Surrogate-model predictions

{"formula": "Im-3m Na(110) on P63/mmc Zr3Al3C5(0001)", "xc": "estimated r2SCAN+rVV10", "ideal work of separation [J m⁻²]": 1.2}
{"formula": "YNi2(111) (Fd-3m) with a FeNi(001) (P4/mmm) overlayer", "xc": "estimated r2SCAN+rVV10", "ideal work of separation [J m⁻²]": 3.1}
{"formula": "Ni(111) deposited on HfC(110)", "xc": "estimated r2SCAN+rVV10", "remark": "this method has passed no lab check, and failed one on pairs that react", "ideal work of separation [J m⁻²]": 4.6}
{"formula": "I4/mcm Pt3Ge(101) on Pm-3m CoAl(100)", "xc": "estimated r2SCAN+rVV10", "ideal work of separation [J m⁻²]": 4.4}
{"formula": "ZnSnAs2(100) (I-42d) with a Li3PO4(101) (Pnma) overlayer", "xc": "estimated r2SCAN+rVV10", "ideal work of separation [J m⁻²]": 0.7}
{"formula": "Fm-3m PrH2(110) on Pm-3m Ti3AlN(110)", "xc": "estimated r2SCAN+rVV10", "ideal work of separation [J m⁻²]": 2.6}
{"formula": "ZnSe(110) (F-43m) with a RbO(013) (Immm) overlayer", "xc": "estimated r2SCAN+rVV10", "ideal work of separation [J m⁻²]": 0.2}
{"formula": "Fm-3m Co2FeAl(110) on Fm-3m NbN(100)", "xc": "estimated r2SCAN+rVV10", "ideal work of separation [J m⁻²]": 2.7}
{"formula": "Pb(111) deposited on HfSi(111)", "xc": "estimated r2SCAN+rVV10", "remark": "this method has passed no lab check, and failed one on pairs that react", "ideal work of separation [J m⁻²]": 1.4}
{"formula": "Ag(100) (Fm-3m) with a Cu(110) (Fm-3m) overlayer", "xc": "estimated r2SCAN+rVV10", "ideal work of separation [J m⁻²]": 2.6}
{"formula": "CuAl2(110) (I4/mcm) with a Nb(111) (Im-3m) overlayer", "xc": "estimated r2SCAN+rVV10", "ideal work of separation [J m⁻²]": 4.3}
{"formula": "AlInN2(010) (Pmc2_1) [wurtzite (10-10)] with a Sc3InN(111) (Pm-3m) overlayer", "xc": "estimated r2SCAN+rVV10", "remark": "this method failed a lab check: work of separation", "ideal work of separation [J m⁻²]": 3.3}